Q: What does ML-r²SCAN give for monoclinic La$_{2}$B$_{2}$S (C2/c)?
A: The lowest-energy plasmon is 13.5 eV.

Task: estimate the ML-r2SCAN+rVV10 with HSE06 band edges result for O on As's site in Ba2SrAs4 (Fdd2) (in the growth that favours it most) (remark: further charges may be stable).
Answer: formation energy at the VBM for charge state +1 1.42 eV